A fitted model's guesses for known or invented materials (not calculations).

formula	symmetry	system	functional	remark	result
tetragonal diplatinum silicide (100) deposited on cubic cadmium oxide (100)	-	-	ML-r2SCAN+rVV10 with HSE06 band edges	this method failed a lab check	Schottky barrier Φn -0.84 eV
orthorhombic cadmium orthostannate (Cd2SnO4)	Imma	Sn and Cd on each other's sites, charge: 0	ML-r²SCAN	-	formation energy of a close antisite pair 0.49 eV